Estimates, from a fitted model

<!-- Fe0.2Ca1.8H3Br ML-estimated band gap: 2.5 electronvolts -->